Output of a DFT surrogate for possibly hypothetical materials (not simulated directly)

compound, space group, functional, Abbe number
Cd₅HgI₁₂, "C2/m, No. 12", ML-r²SCAN+U+rVV10 shifted to the HSE06 gap, 12
K₂O₆SbTa, "P3₁, No. 144", ML-r²SCAN shifted to the HSE06 gap, 38
H₉IN₁₃O, "P1̄, No. 2", ML-r²SCAN+rVV10 shifted to the HSE06 gap, 18
KNa2BS3, Pmmn, ML-r²SCAN+rVV10 shifted to the HSE06 gap, 20
Ba₂SiS₄ (barium thiosilicate), "Ama2, No. 40", ML-r²SCAN+rVV10 shifted to the HSE06 gap, 23
FLa₃O₁₆W₄, "P1̄, No. 2", ML-r²SCAN shifted to the HSE06 gap, 35
Ca₂SiS₄ (calcium thiosilicate), "Cm, No. 8", ML-r²SCAN+rVV10 shifted to the HSE06 gap, 22
Cd₃Cl₁₆Zn₇, "Pc, No. 7", ML-r²SCAN+rVV10 shifted to the HSE06 gap, 24
GeBr₂ (germanium dibromide), "Pnma, No. 62", ML-r²SCAN+rVV10 shifted to the HSE06 gap, 12
B₄Br₆H₁₆N₂Sn, "Pnnm, No. 58", ML-r²SCAN+rVV10 shifted to the HSE06 gap, 22
C8H3NOS2, P21/c, ML-r²SCAN+rVV10 shifted to the HSE06 gap, 9
Sr2Hf3O8, C2/m, ML-r²SCAN shifted to the HSE06 gap, 47
Rb2TeClF5, P21/c, ML-r²SCAN shifted to the HSE06 gap, 40
Hf₂Mg₂O₇Sr, "Fmm2, No. 42", ML-r²SCAN+U shifted to the HSE06 gap, 45
C₂₆H₂₆Pt₈, "P1̄, No. 2", ML-r²SCAN+rVV10 shifted to the HSE06 gap, 8
C₁₂H₃₂Hf₂O₂₂, "P1̄, No. 2", ML-r²SCAN+rVV10 shifted to the HSE06 gap, 60
CdFe₂O₁₂Se₄, "P2/c, No. 13", ML-r²SCAN+U shifted to the HSE06 gap, 19
K4Rb2Sb12O33, C2/m, ML-r²SCAN shifted to the HSE06 gap, 36
F₂O₃SZn₂, "Pnma, No. 62", ML-r²SCAN shifted to the HSE06 gap, 54
O₈Se₂SnSr, "P3̄, No. 147", ML-r²SCAN shifted to the HSE06 gap, 30
Hg₃(BO₃)₂ (mercury(II) orthoborate), "R3̄c, No. 167", ML-r²SCAN shifted to the HSE06 gap, 26
BrClF₈NaRb, "C2/c, No. 15", ML-r²SCAN shifted to the HSE06 gap, 30
Ca2HfFe2O6, Cmmm, ML-r²SCAN shifted to the HSE06 gap, 24
B₂O₆Pb₂Sr, "P3̄, No. 147", ML-r²SCAN+rVV10 shifted to the HSE06 gap, 26
Ag₃F₂₃Li₆Rh₂Sr, "C2/m, No. 12", ML-r²SCAN shifted to the HSE06 gap, 7
LiAlP4O12, Pbcn, ML-r²SCAN shifted to the HSE06 gap, 92
HoFeGe2O7, P21/c, ML-r²SCAN shifted to the HSE06 gap, 32
Cl₁₂I₄PoSe₃, "P2₁2₁2₁, No. 19", ML-r²SCAN+rVV10 shifted to the HSE06 gap, 6.1
Ba3Y2O5Br2, P63/m, ML-r²SCAN shifted to the HSE06 gap, 39
F₁₂HfTe₂, "Pnnm, No. 58", ML-r²SCAN shifted to the HSE06 gap, 51
Mg(BH4)2, Ima2, ML-r²SCAN shifted to the HSE06 gap, 48
Br₅H₁₀S₆Se₄Sm₅, "Pmn2₁, No. 31", ML-r²SCAN shifted to the HSE06 gap, 14